amorphous Hf73P22Y5 oxide by ML-r2SCAN+rVV10 (remark: a learned potential made the glass) → density 7.42 g/cm³
α-Li3N(11-20)/cubic CdS(111)A stack, fit 2 by ML-r2SCAN+rVV10 with HSE06 band edges → valence offset (film less substrate) 1.40 eV
Nb(110) in contact with spinel-type MgGa2O4(001) by ML-r2SCAN+rVV10 with HSE06 band edges → electron barrier 0.85 eV
monoclinic Ba2PtGaN [P2_1/m], (103) surface plane by ML-r2SCAN meta-GGA → work function 2.46 eV
orthorhombic La3SbO7 [Cmcm] by ML-r2SCAN+rVV10 → bulk modulus 145 GPa
tetragonal BPO4 [I-4], interstitial hydrogen atom, in the growth that favours it most by ML-r2SCAN with HSE06 band edges (remark: further charges may be stable) → formation energy with Fermi level in mid gap 2.46 eV
orthorhombic GdUSe3 [Cmcm] by ML-HSE06 hybrid DFT → predicted band gap 0.30 eV
Th2V3Ga2CoCO2 [I4mm] by ML-r2SCAN meta-GGA → resistivity at 300 K 64 μΩ cm
melt-quenched amorphous Si0.22As0.1S0.68 by ML-HSE06 hybrid DFT (remark: a learned potential made the glass) → predicted gap without tail states 3.45 eV
orthorhombic CrCo7Ir2Pd6Pt9 [Amm2] by ML-r2SCAN meta-GGA → plasma frequency 4.04 eV
monoclinic K2PbSeS [P2_1/m] by ML-r2SCAN+rVV10 → electron effective mass 0.43 m_e
β-AlGa0.5In0.5O3/β-In0.5Al0.5GaO3 interface on β-Ga2O3(−201) by an ML model of a dielectric-dependent hybrid + spin-orbit coupling (remark: this method failed a lab check) → electron barrier from the first layer into the second -0.20 eV
Ru/SiGe(001) stack by ML-r2SCAN meta-GGA → interface energy 0.20 J/m²
cubic Ti3MoN6 [Ia-3] by ML-r2SCAN meta-GGA → bulk modulus 262 GPa
monolayer SnS on NbS2 by ML-r2SCAN+rVV10 → unrelaxed work of separation 0.49 J/m²
Al8Cu13Se39 [Pmmm] by ML-r2SCAN meta-GGA → predicted band gap 0.00 eV
a-HfO2 with a crystalline Nb3YC4 metal gate, with 7 O/nm² at the interface by ML-r2SCAN meta-GGA (remark: a learned potential made the glass; this method failed a lab check) → effective work function 3.78 eV
tetragonal NbPd3(001)/ferroelectric orthorhombic ZrO2(210) interface by ML-r2SCAN+rVV10 with HSE06 band edges (remark: this method failed a lab check) → electron barrier 1.35 eV
orthorhombic ZnCoGeO3 [Pmc2_1] by ML-r2SCAN meta-GGA → hole mass 2.75 m_e
Ti3C2Cl2/SnSe2 monolayer contact by ML-r2SCAN+rVV10 with HSE06 band edges (remark: this method failed a lab check) → electron barrier 0.19 eV
orthorhombic Ir5Sb2 [Pnma], (001) surface plane by ML-r2SCAN meta-GGA → work function 4.67 eV
orthorhombic PtAlIrO6 [Pmma], neutral vacant oxygen site, O-rich by ML-r2SCAN meta-GGA → formation energy 2.78 eV
amorphous Ge42Ga21Se37 by ML-r2SCAN meta-GGA (remark: a learned potential made the glass) → static dielectric constant 17.9
tetragonal ZrTa4As [P4/nmm], (102) surface plane by ML-r2SCAN meta-GGA → work function 3.97 eV
Ga0.3125Al0.6875P/GaAs interface on GaP(110) by ML-HSE06 + spin-orbit coupling (remark: this method failed a lab check) → electron barrier from the first layer into the second 0.18 eV
Ag2InBTe4 [I-4] by ML-r2SCAN meta-GGA → shear modulus 17.6 GPa
Mg2Hf4CN [P-3m1] by ML-r2SCAN meta-GGA → predicted band gap 0.00 eV
1T-TaSe2/GeS monolayer contact by ML-r2SCAN+rVV10 → unrelaxed work of separation 0.32 J/m²
TiNi3/ZnTe(001) stack by ML-r2SCAN with HSE06 band edges (remark: this method failed a lab check) → electron barrier 1.34 eV
AuGa2/Si(001) stack by ML-r2SCAN meta-GGA → interface energy 0.81 J/m²
orthorhombic Lu2ThGa4 [Immm], (001) surface plane by ML-r2SCAN meta-GGA → work function 2.81 eV
cubic SnTeWC [Fm-3m] by ML-r2SCAN, quasi-harmonic to first order → mean linear thermal expansion at 300 K by r2SCAN 13.4 10⁻⁶/K